Machine-learning estimates, not calculations

When a complex of As in place of one N atom and an extra, interstitial C atom in wurtzite AlN in P63mc is calculated with ML-estimated HSE06 (remark: shallow levels aren't counted), the transition level for +2/+1 relative to the VBM is 1.97 eV. When carbon replacing a fluorine atom paired with strontium on the calcium site in fluorite CaF2 is calculated with ML-HSE06 (remark: shallow levels aren't counted), the transition level above valence band (+2/+1) is 4.2 eV. We ran estimated HSE06 on a defect pair of Sr incorporated on the Si sublattice and vanadium incorporated on the Si sublattice in 4H-SiC (remark: shallow levels aren't counted) and found that its (2+/+) defect level above the top of the valence band is 0.04 eV. We ran ML-HSE06 on substitutional Nb on the Zn sublattice paired with an extra, interstitial H atom in wurtzite ZnO in P63mc (remark: shallow levels aren't counted) and found that its thermodynamic +2/0 level above the valence band is 2.48 eV.